Surrogate-model predictions

Compound	Theory	Remark	Result
TiW(111) [bcc (111)] deposited on Mo(100)	estimated r2SCAN+rVV10	-	work per unit area to separate the interface into two free surfaces 5.4 J m-2
Sr2Ru3O10(100) deposited on NdCd(110)	estimated r2SCAN+rVV10	-	work per unit area to separate the interface into two free surfaces 3.9 J m-2
Ti(10-11) deposited on SnNb2O6(100)	estimated r2SCAN+rVV10	this method failed a lab check: work of separation	work per unit area to separate the interface into two free surfaces 2.5 J m-2
CoGe(001) deposited on BiOF(001)	estimated r2SCAN+rVV10	this method failed a lab check: work of separation	work per unit area to separate the interface into two free surfaces 1 J m-2
Hf5Te4(110) deposited on LaRh2(110)	estimated r2SCAN+rVV10	-	work per unit area to separate the interface into two free surfaces 2.5 J m-2
Hf(0001)/lithiophosphate-structured Li3PO4(010) stack	estimated r2SCAN+rVV10	this method failed a lab check: a work of adhesion's change between two substrates	reversible work per unit area to separate the interface into two free surfaces 0.8 J m-2
TaO2(100) deposited on AlF3(0001)	estimated r2SCAN+rVV10	this method failed a lab check: work of separation	work per unit area to separate the interface into two free surfaces 1.8 J m-2
Co(0001)/ruthenium diboride-structured OsB2(210) stack	estimated r2SCAN+rVV10	this method has passed no lab check, and failed one on pairs that react	reversible work per unit area to separate the interface into two free surfaces 3.7 J m-2
Fm-3m Ag(100) on Pm-3m SrHg(110)	estimated r2SCAN+rVV10	-	work per unit area to separate the interface into two free surfaces 1.7 J m-2
TiAl3(112) deposited on SrAg5(11-21)	estimated r2SCAN+rVV10	-	work per unit area to separate the interface into two free surfaces 2.1 J m-2
P63/mmc Ru2B3(10-10) on P-6m2 MoP(0001)	estimated r2SCAN+rVV10	-	work per unit area to separate the interface into two free surfaces 5.9 J m-2
Pm-3m ScRh3(110) on P4/mmm FePt(100)	estimated r2SCAN+rVV10	-	work per unit area to separate the interface into two free surfaces 5.8 J m-2
Pm-3m SrMg(110) on Cmcm CaAg(010)	estimated r2SCAN+rVV10	-	work per unit area to separate the interface into two free surfaces 0.9 J m-2
BaZnOS(010) deposited on LaOF(100)	estimated r2SCAN+rVV10	-	work per unit area to separate the interface into two free surfaces 0.5 J m-2
W(110)/monoclinic tungsten trioxide-structured WO3(001) stack	estimated r2SCAN+rVV10	this method failed a lab check: a work of adhesion's change between two substrates	reversible work per unit area to separate the interface into two free surfaces 1.6 J m-2
GdNbO4(010) deposited on Xe(111)	estimated r2SCAN+rVV10	-	work per unit area to separate the interface into two free surfaces 0.2 J m-2